Compound	Method	Remark	Formation energy relative to the pure elements [eV per atom]
Hf13Mo73Zr14 glass	ML-DFT (r2SCAN)	a learned potential made the glass	0.21
amorphous Ta0.77K0.23O2.04	ML-r²SCAN+rVV10	a learned potential made the glass	-2.96
amorphous Al0.58Ta0.42O1.92	ML-r²SCAN+rVV10	a learned potential made the glass	-3.11
amorphous Hf0.57Ga0.43O1.785	ML-r²SCAN+rVV10	a learned potential made the glass	-3.05